Estimates, from a fitted model

For each compound: ML-estimated average volume per atom [Å³/atom]; ML-estimated nanoindentation hardness [HV]; ML-estimated melting point [kelvins]
Lu3RhS6 is 21, 503, 1813
K<sub>4</sub>Be<sub>2</sub>Bi<sub>4</sub>PtO<sub>12</sub> is 16.1, 344, 1142
Na<sub>2</sub>EuCCl<sub>3</sub>O<sub>3</sub> is 17.8, 204, 932
KCrIO<sub>3</sub> (P2<sub>1</sub>/c) is 19.2, 359, 1271
YNiSb<sub>2</sub> is 22, 382, 1569
RbSb<sub>3</sub>O<sub>5</sub> is 19.2, 238, 934
YbBi2FO4 is 14.7, 454, 1497
Ba<sub>3</sub>EuGe<sub>2</sub>S<sub>8</sub> is 26, 225, 1527
TeOCl<sub>4</sub> (I4) is 27, 117, 324
Mo<sub>2</sub>FeSi<sub>1.5</sub>Zn<sub>0.5</sub> is 13.4, 1017, 1864
LuSi<sub>0.8</sub>Ge<sub>0.2</sub> is 20, 713, 2093
KH<sub>6</sub>AsO<sub>6</sub> is 10.8, 93, 567
Ag<sub>3</sub>Sn<sub>5</sub>As<sub>6</sub> is 23, 222, 775
Ca<sub>2</sub>Ni is 29, 155, 868
H4Hf6SeBr2 is 15.8, 539, 1598
RbGd<sub>2</sub>CuMo<sub>4</sub>O<sub>16</sub> is 15.3, 527, 1330
SrZrGe<sub>2</sub>O<sub>7</sub> (C2) is 13.8, 711, 1829
Mn3V4As6O24 is 12.6, 607, 1226
Na<sub>2</sub>Al<sub>12</sub>S<sub>8</sub>H<sub>12</sub>O<sub>17</sub> (P-1) is 12.9, 326, 1032
ZnBF5 is 12.0, 289, 618
SmY is 33, 59, 1359
Ba<sub>2</sub>EuI<sub>7</sub> is 44, 79, 934
Li<sub>3</sub>Si<sub>3</sub>Ag<sub>1.6</sub>Rh<sub>0.4</sub> is 14.9, 506, 1097
Ca<sub>2</sub>NiFeO<sub>3</sub>Te is 15.8, 426, 1642